Machine-learning estimates for materials that may not exist (not calculations)

formula & symmetry & system & theory & remark & result \\
\hline
a-(Ta$_{2}$O$_{5}$)$_{0.22}$(ZrO$_{2}$)$_{0.366}$(HfO$_{2}$)$_{0.268}$(TiO$_{2}$)$_{0.146}$ & - & - & ML-r2SCAN+rVV10 & a learned potential made the glass & Young's modulus 119 GPa \\
tetragonal CuInMo$_{2}$SSe$_{4}$ & I$\bar{4}$m2, no. 119 & - & ML-r2SCAN+rVV10 & - & modulus of elasticity in shear 35.3 GPa \\
monoclinic Sc$_{3}$Te$_{4}$ & C2/m, no. 12 & (20$\bar{1}$) slab & ML-r2SCAN+rVV10 & - & workfunction 4.06 eV \\
tetragonal AgAuPtSc & I4/mmm, no. 139 & - & ML-r2SCAN & - & predicted band-gap energy 0.00 eV \\
orthorhombic Ag$_{3}$BaGa & Fmm2, no. 42 & (111) slab & an ML model of the study of adsorption in HSE06 (starting from r2SCAN's structures) & - & E$_{ads}$(S) from HSE06 -1.74 eV \\
monolayer PtTe$_{2}$/Ti$_{2}$CCl$_{2}$ interface & - & - & ML-r2SCAN+rVV10 & - & work of adhesion W$_{adh}$ for rigid separation 0.22 J/m2 \\
InAs–InP$_{0.625}$Sb$_{0.375}$ heterointerface on In$_{0.75}$Al$_{0.25}$As(110) & - & - & ML-HSE06 + SOC & this method failed a lab check & barrier height for holes going from the first layer to the second layer -0.22 eV \\
GaO4N2H4I3 & P-1 & - & ML-HSE06 & - & predicted band-gap energy 3.81 eV \\
C(111) (Fd$\bar{3}$m) covered by Pb(110) (Fm$\bar{3}$m), lattice match 3 & - & - & ML-r2SCAN+rVV10 with HSE06 band edges & this method failed a lab check & barrier height Φ$_{Bn}$ 4.18 eV \\
R-3m RbLuS2(0001) on Cmcm MgTi2O5(001), fit 2 & - & - & ML-r2SCAN+rVV10 with HSE06 band edges & - & barrier height for holes going from the film to the substrate 3.53 eV \\
orthorhombic AsMoNaO$_{4}$ & Pnma, no. 62 & at 300 K & ML-r2SCAN+U & - & isotope-pure lattice thermal conductivity (LTC) 3.3 W/(m K) \\
In$_{0.25}$Ga$_{0.75}$As–In$_{0.5625}$Al$_{0.1875}$Ga$_{0.25}$As heterointerface on In$_{0.375}$Al$_{0.625}$As(001) & - & - & ML-HSE06 + SOC & this method failed a lab check & barrier height for electrons going from the first layer to the second layer 0.07 eV \\